Machine-learning estimates, not calculations

Task: estimate the surrogate r2SCAN+rVV10 result for KAs (001)/YPtSb (100).
Answer: work of separation (WoS) 0.92 J/m2

Q: What does surrogate r2SCAN+rVV10 give for P63/mmc Ti2AlC(0001) on P63mc BeO(0001)B (remark: this method failed a lab check: work of separation)?
A: The work of separation (WoS) is 2.85 J/m2.

Q: What does surrogate r2SCAN+rVV10 give for LaScO<sub>3</sub> (001)/KO (110)?
A: The work of separation (WoS) is 0.81 J/m2.

Q: What does surrogate r2SCAN+rVV10 give for P63/mmc La(0001) on Fm-3m KBr(110) (remark: this method failed a lab check: work of separation)?
A: The work of separation (WoS) is 0.5 J/m2.

Task: estimate the surrogate r2SCAN+rVV10 result for I4/mcm W5Si3(101) on I4/mcm W2B(211).
Answer: work of separation (WoS) 5.16 J/m2

Q: What does surrogate r2SCAN+rVV10 give for F-43m AlP(100) on P-3m1 CaCd2Sb2(0001)?
A: The work of separation (WoS) is 1.08 J/m2.

Task: estimate the surrogate r2SCAN+rVV10 result for Pnnm Ti2Se(100) on Im-3m V(100).
Answer: work of separation (WoS) 3.57 J/m2

Q: What does surrogate r2SCAN+rVV10 give for Fm-3m Ni(100) on F-43m GaAs(100) (remark: this method failed a lab check: work of separation)?
A: The work of separation (WoS) is 3.25 J/m2.